All values below are estimates from a machine-learned model of what the named method would give, not calculations or measurements. Some random noise has been added.

Note that the surrogate HSE06 hybrid DFT association energy (neutral pair from neutral constituents, positive means attraction) for As on N's site next to Au on B's site in BN (F-43m) is 0.9 eV.
The surrogate HSE06 hybrid DFT result for the pair binding strength (energy by which the neutral pair lies below its separate neutral constituents) of a complex of a single titanium adatom and one boron atom adsorbed on the sheet at nearest-neighbour separation in monolayer MoSe2 is about 2.7 eV.
With exchange and correlation described by surrogate HSE06 hybrid DFT, the binding energy E_b (neutral pair from neutral constituents, > 0 is attractive) for a pair made of interstitial S and Ta on the Cu site in Cu2O (Pn-3m) is 3.6 eV.
For Au on Al's site next to interstitial F in α-Al2O3 (R-3c), we find the surrogate HSE06 hybrid DFT pairing energy for neutral pair from neutral constituents (isolated defects minus complex) to be 1.60 eV.
The surrogate HSE06 hybrid DFT value of the E_bind (neutral pair from neutral constituents, energy cost of separating the pair) for a defect pair of S substituting for O and Si substituting for O (S_O–Si_O) in ferroelectric orthorhombic hafnium oxide is about 0.3 eV.
The surrogate HSE06 hybrid DFT data give the binding energy for a single tantalum adatom and gold at a site normally held by Te in adjacent positions in the monolayer MoTe2 lattice (remark: all defects neutral) as 0.80 eV.
Surrogate HSE06 hybrid DFT predicts the binding energy (positive if they attract) (between neutral defects) for B on Al's site next to F on O's site in α-Al2O3 (R-3c) to be 2.5 eV.
